Estimates for ideal, clean interfaces

At the ML-estimated r2SCAN+rVV10 level, P4/mmm CoPt(101) on Pnma PtSi(011) shows a work of separation of 3.08 J m⁻².
At the ML-estimated r2SCAN+rVV10 level, CoSn<sub>2</sub>(100) [I4/mcm] with a TiIr<sub>3</sub>(110) [Pm-3m] overlayer shows a work of separation of 3.34 J m⁻².
At the ML-estimated r2SCAN+rVV10 level, CaWO<sub>4</sub>(112) [I4<sub>1</sub>/a] with a TiSi<sub>2</sub>(010) [Cmcm] overlayer (remark: this method failed a lab check: work of separation) shows a work of separation of 1.47 J m⁻².
At the ML-estimated r2SCAN+rVV10 level, NbN(100) [Fm-3m] with a ScB<sub>2</sub>(10-11) [P6/mmm] overlayer shows a work of separation of 2.32 J m⁻².
At the ML-estimated r2SCAN+rVV10 level, Ti<sub>2</sub>O<sub>3</sub>(11-20) [R-3c] with a TiRe(100) [Pm-3m] overlayer shows a work of separation of 3.07 J m⁻².
At the ML-estimated r2SCAN+rVV10 level, P63/mmc V2AlC(10-10) on P4/mmm FePt(100) shows a work of separation of 3.25 J m⁻².
According to ML-estimated r2SCAN+rVV10, SnTe(100) [Fm-3m] with a Te(10-10) [P3<sub>1</sub>21] overlayer has a work of separation of 0.36 J m⁻².
At the ML-estimated r2SCAN+rVV10 level, Pnma SrHfO3(010) on Fd-3m ZnFe2O4(100) shows a work of separation of 2.16 J m⁻².
According to ML-estimated r2SCAN+rVV10, GeTe(100) [Fm-3m] with a Ba<sub>5</sub>Nb<sub>4</sub>O<sub>15</sub>(0001) [P-3m1] overlayer has a work of separation of 0.37 J m⁻².
According to ML-estimated r2SCAN+rVV10, Cu(111) bonded to rock salt-type ScN(001) (remark: this method failed its lab check) has a work of separation of 1.56 J m⁻².
At the ML-estimated r2SCAN+rVV10 level, FePt(100) [P4/mmm] with a CrB<sub>4</sub>(100) [Pnnm] overlayer shows a work of separation of 5.25 J m⁻².
At the ML-estimated r2SCAN+rVV10 level, Fm-3m Ag(100) on P4/mbm YB4(110) shows a work of separation of 2.3 J m⁻².
According to ML-estimated r2SCAN+rVV10, PtTe<sub>2</sub>(0001) [P-3m1] with a NbB<sub>2</sub>(0001) [P6/mmm] overlayer has a work of separation of 2.3 J m⁻².
According to ML-estimated r2SCAN+rVV10, ThRh<sub>3</sub>(111) [Pm-3m] with an YSe(100) [Fm-3m] overlayer has a work of separation of 2.25 J m⁻².
At the ML-estimated r2SCAN+rVV10 level, Fm-3m LiI(110) on P4/nmm LiOH(001) shows a work of separation of 0.27 J m⁻².
According to ML-estimated r2SCAN+rVV10, HfPdSn(100) [F-43m] with an InAs(100) [F-43m] overlayer has a work of separation of 2.47 J m⁻².